formula, symmetry, case, functional, remark, transition level above valence band (+1/0) [eV]
Ba2FN, I4_1/amd, sulfur at the fluorine position, ML-r2SCAN with HSE06 band edges, further charges may be stable, 0.35